Surrogate-model predictions

With estimated r²SCAN+rVV10, we obtain for HoRh(110) (Pm-3m) on top of Sb<sub>2</sub>AsS<sub>2</sub>(20-1) (C2/m) (remark: this method failed a lab check: work of separation) an interface separation energy of 1.95 J/m^2.
With estimated r²SCAN+rVV10, we obtain for P42/mnm IrO2(110) on P63/mmc VP(10-10) an interface separation energy of 3.15 J/m^2.
With estimated r²SCAN+rVV10, we obtain for YIr<sub>2</sub>(110) (Fd-3m) on top of Hf<sub>3</sub>Ge<sub>2</sub>(100) (P4/mbm) an interface separation energy of 4.51 J/m^2.
With estimated r²SCAN+rVV10, we obtain for AuZn(110) (Pm-3m) on top of Zn<sub>2</sub>SnO<sub>4</sub>(010) (Imma) [spinel (110)] (remark: this method failed a lab check: work of separation) an interface separation energy of 2.44 J/m^2.
Calculations on P4/mmm FePt(001) on P63/mcm Nb5N6(10-10) with estimated r²SCAN+rVV10 yield an interface separation energy of 4.4 J/m^2.
Calculations on the Pb(001)/Ti-terminated Ti<sub>2</sub>AlN(0001) (211 MAX type) interface with estimated r²SCAN+rVV10 (remark: this method has passed no lab check, and failed one on pairs that react) yield a work of interfacial separation per unit area of 2.64 J/m^2.
Calculations on BaAg<sub>2</sub>(011) (Imma) on top of YZn(100) (Pm-3m) with estimated r²SCAN+rVV10 yield an interface separation energy of 1.56 J/m^2.
Calculations on TiO(20-1) (C2/m) on top of CuAl(001) (C2/m) with estimated r²SCAN+rVV10 yield an interface separation energy of 2.89 J/m^2.
Calculations on LaYO<sub>3</sub>(100) (Pnma) on top of As<sub>2</sub>S<sub>3</sub>(010) (P2<sub>1</sub>/c) with estimated r²SCAN+rVV10 yield an interface separation energy of 0.59 J/m^2.
Calculations on CaO(100) (Fm-3m) on top of RuAl<sub>2</sub>(111) (Fddd) with estimated r²SCAN+rVV10 yield an interface separation energy of 1.28 J/m^2.
With estimated r²SCAN+rVV10, we obtain for FePt(101) (P4/mmm) on top of WB<sub>2</sub>(0001) (P6<sub>3</sub>/mmc) an interface separation energy of 4.94 J/m^2.
With estimated r²SCAN+rVV10, we obtain for Pa-3 PdAs2(110) on Fd-3m ZnGa2O4(110) (remark: this method failed a lab check: work of separation) an interface separation energy of 1.16 J/m^2.
With estimated r²SCAN+rVV10, we obtain for GaSb(111)A (F-43m) on top of BN(0001) (P6<sub>3</sub>/mmc) an interface separation energy of 0.31 J/m^2.
Calculations on Ta<sub>2</sub>Si(112) (I4/mcm) on top of Co(111) (Fm-3m) with estimated r²SCAN+rVV10 yield an interface separation energy of 4.55 J/m^2.
With estimated r²SCAN+rVV10, we obtain for ScPt<sub>3</sub>(110) (Pm-3m) on top of GaP(100) (F-43m) (remark: this method failed a lab check: work of separation) an interface separation energy of 3.59 J/m^2.
Calculations on ZrRh<sub>3</sub>(100) (Pm-3m) on top of SrF<sub>2</sub>(110) (Fm-3m) with estimated r²SCAN+rVV10 (remark: this method failed a lab check: work of separation) yield an interface separation energy of 1.08 J/m^2.
Calculations on the TiN(001)/V<sub>2</sub>O<sub>5</sub>(001) (shcherbinaite type) interface with estimated r²SCAN+rVV10 (remark: this method failed a lab check: a work of adhesion's change between two substrates) yield a work of interfacial separation per unit area of 1.27 J/m^2.
Calculations on Fm-3m K2Se(111) on P-3m1 CaI2(0001) with estimated r²SCAN+rVV10 yield an interface separation energy of 0.15 J/m^2.
Calculations on CaSnO<sub>3</sub>(001) (Pnma) on top of InF<sub>3</sub>(01-12) (R-3c) with estimated r²SCAN+rVV10 yield an interface separation energy of 1.81 J/m^2.
With estimated r²SCAN+rVV10, we obtain for Fm-3m Cu(100) on P42/mnm FeGa3(001) (remark: this method failed a lab check: work of separation) an interface separation energy of 2.73 J/m^2.
Calculations on Fm-3m DyH2(110) on I4/mcm Zr2Ni(110) with estimated r²SCAN+rVV10 yield an interface separation energy of 2.2 J/m^2.
With estimated r²SCAN+rVV10, we obtain for Pnma CaZrO3(001) on Pbam Bi2Al4O9(010) an interface separation energy of 0.49 J/m^2.
Calculations on R-3m SnSb2Te4(0001) on Fd-3m Si(110) with estimated r²SCAN+rVV10 yield an interface separation energy of 0.74 J/m^2.
With estimated r²SCAN+rVV10, we obtain for RbNdSe<sub>2</sub>(0001) (R-3m) on top of YNbO<sub>4</sub>(010) (C2/c) an interface separation energy of 0.27 J/m^2.
Calculations on KO(010) (Cmce) on top of Mg<sub>2</sub>Si(110) (Fm-3m) with estimated r²SCAN+rVV10 yield an interface separation energy of 0.36 J/m^2.
Calculations on Bi<sub>2</sub>SiO<sub>5</sub>(110) (Cmc2<sub>1</sub>) on top of Na<sub>2</sub>O(110) (Fm-3m) with estimated r²SCAN+rVV10 yield an interface separation energy of 1.85 J/m^2.
With estimated r²SCAN+rVV10, we obtain for Sn(110) (I4<sub>1</sub>/amd) on top of LaRh(111) (Cmcm) an interface separation energy of 2.09 J/m^2.
Calculations on Fm-3m NdS(100) on P4mm PbTiO3(100) with estimated r²SCAN+rVV10 (remark: this method failed a lab check: work of separation) yield an interface separation energy of 2.45 J/m^2.
With estimated r²SCAN+rVV10, we obtain for Mg(0001) (P6<sub>3</sub>/mmc) on top of V<sub>3</sub>Ge(111) (Pm-3n) an interface separation energy of 2.34 J/m^2.
Calculations on PdGe(101) (Pnma) on top of RbAgO(110) (I4/mmm) with estimated r²SCAN+rVV10 (remark: this method failed a lab check: work of separation) yield an interface separation energy of 0.57 J/m^2.
With estimated r²SCAN+rVV10, we obtain for La(0001) (P6<sub>3</sub>/mmc) on top of SrAg<sub>5</sub>(11-21) (P6/mmm) an interface separation energy of 1.93 J/m^2.
With estimated r²SCAN+rVV10, we obtain for BP(100) (F-43m) on top of LiF(100) (Fm-3m) an interface separation energy of 0.32 J/m^2.